Crystal; Space group; Method; Heat of formation [eV/atom]
NbTaB; #63; ML-r2SCAN+rVV10; -0.58
MoBiSrLiO6; #4; ML-r²SCAN; -2.25
H7Cu36Te22; #225; ML-r2SCAN+rVV10; 0.00
P3TeO9; #9; ML-r²SCAN; -1.92